ML-r2SCAN meta-GGA gives crystalline Ir3Lu on ZrO2, with 7 O/nm² at the interface (remark: a learned potential made the glass; this method failed a lab check) an effective work function of 4.86 eV.
ML-r2SCAN meta-GGA predicts that largely disordered NNi on HfO2 (remark: a learned potential made the glass; this method failed a lab check) has an effective work function of 4.37 eV.
ML-r2SCAN meta-GGA predicts that crystalline W3CdN4 on HfO2 (remark: a learned potential made the glass; this method failed a lab check) has an effective work function of 4.33 eV.
ML-r2SCAN meta-GGA gives Os3Ti on ZrO2 (remark: a learned potential made the glass; this method failed a lab check) an effective work function of 4.27 eV.
ML-r2SCAN meta-GGA predicts that AlRh on SiO2 (remark: a learned potential made the glass; this method failed a lab check) has an effective work function of 4.20 eV.
ML-r2SCAN meta-GGA gives largely disordered W3La on HfSiO4, with 4.5 O/nm² at the interface (remark: a learned potential made the glass; this method failed a lab check) an effective work function of 3.74 eV.
ML-r2SCAN meta-GGA predicts that crystalline C on Al2O3 (remark: a learned potential made the glass; this method failed a lab check) has an effective work function of 4.24 eV.
ML-r2SCAN meta-GGA gives Ru3Fe on ZrO2 (remark: a learned potential made the glass; this method failed a lab check) an effective work function of 4.47 eV.
ML-r2SCAN meta-GGA predicts that Bi3Tc on HfSiO4 (remark: a learned potential made the glass; this method failed a lab check) has an effective work function of 4.36 eV.
ML-r2SCAN meta-GGA gives crystalline TaYN2 on amorphous Al2O3 with 7 O/nm² between them (remark: a learned potential made the glass; this method failed a lab check) an effective work function of 4.13 eV.
ML-r2SCAN meta-GGA gives crystalline PtTc on Al2O3, with 2 O/nm² at the interface (remark: a learned potential made the glass; this method failed a lab check) an effective work function of 5.27 eV.
ML-r2SCAN meta-GGA predicts that ZrCu3 on amorphous Al2O3 (remark: a learned potential made the glass; this method failed a lab check) has an effective work function of 3.91 eV.